Surrogate-model predictions

{"compound": "Si3N4", "space_group": "P63/m", "system": "Ti on interstitial sites, q = +1, β-phase", "method": "ML-predicted r2SCAN", "migration enthalpy [eV]": 0.94}
{"compound": "SiO2", "system": "interstitial As [+3], α-quartz", "method": "estimated r2SCAN", "long-range migration barrier [eV]": 0.55}
{"compound": "SiC", "system": "N_C + V_C complex, q = 0, 4H", "method": "estimated HSE06", "activation energy for migration [eV]": 3.78}
{"compound": "rutile TiO2", "system": "Ni on interstitial sites, q = +4", "method": "ML-predicted r2SCAN", "activation energy for migration [eV]": 1.78}